Estimates, from a fitted model

# ML-estimated energy gap [eV]
Na₂SrPbS₄ (R3c) = 2.3
Nd₂(SeO₄)₃ = 4.8
Sr5Si2As6 = 1.2
AlP₀.₄₈Sb₀.₅₂ = 1.8
Ba₃.₈Sr₀.₂Ge₃S₉Cl₂ = 2.9
Gd₂MnMoO₆ (P2₁/c) = 0.8
Si(HgSe₂)₂ = 1.6
LaSnNaSe₄ = 2.0
Sr₂InNbS₆ = 1.6
La₃BaGaSe₇ = 2.2
Fe₀.₉₈Ni₀.₀₂CuO₂ = 1.3
Na₂Nd₂Sb₂PdSe₁₁ = 1.0
Rb₄Nb₄Se₅O₂₃ = 3.8
K2SiB4O9 = 6.8
Mg₂.₉₉Y₀.₀₁Sb₁.₆₄Bi₀.₃₆ = 0.45
Rb₃Ga₃Ge₇Se₂₀ = 2.3
Mo₀.₉Br₀.₁Te₂ = 0.77
LiGa(SnSe₃)₂ = 2.1
Rb₃TbI₆ = 3.7
CuVS₃ = 0.65
Li₂Ga₃AgS₆ = 3.2
Al4SnSe7 = 2.9
CsBiS₂O₈ = 4.1
Na3CdSbTe4 = 1.4